Estimated by a model fitted to DFT

| Crystal | Functional | Remark | Result |
|---|---|---|---|
| Cmcm ZrSi(001) on F-43m BN(110) | ML-estimated r2SCAN+rVV10 | this method failed a lab check: work of separation | interface separation energy 1.75 J/m^2 |
| cubic NdB6 (111)/rhombohedral NaBiO3 (0001) interface | ML-estimated r2SCAN+rVV10 | this method failed a lab check: work of separation | interface separation energy 2.88 J/m^2 |
| tetragonal MgSiAs2 (001)/monoclinic Al2O3 (100) interface | ML-estimated r2SCAN+rVV10 | - | interface separation energy 0.6 J/m^2 |
| I4/mmm Y2BiO2(001) on P-6m2 ZrTe(11-20) | ML-estimated r2SCAN+rVV10 | - | interface separation energy 1.58 J/m^2 |
| P63/mmc Re(0001) on R-3c RhF3(01-12) | ML-estimated r2SCAN+rVV10 | this method failed a lab check: work of separation | interface separation energy 2.13 J/m^2 |
| tetragonal NbAs (101)/orthorhombic BaPdS2 (110) interface | ML-estimated r2SCAN+rVV10 | this method failed a lab check: work of separation | interface separation energy 0.76 J/m^2 |
| Cu (001)/rutile-type SiO2 (110) interface | ML-estimated r2SCAN+rVV10 | this method failed a lab check: a work of adhesion's change between two substrates | work of interfacial separation per unit area 0.93 J/m^2 |
| P-3m1 MgI2(0001) on Cmc21 Gd3GaO6(110) | ML-estimated r2SCAN+rVV10 | - | interface separation energy 0.24 J/m^2 |